## orthorhombic Sr2GaSbS2 (Pnma, #62)
ML-HSE06 results
cell volume per atom: 28 Å3/atom

## trigonal indium gallium fluoride InGa2F9 (P-3c1, #165)
ML-r²SCAN results
cell volume per atom: 13 Å3/atom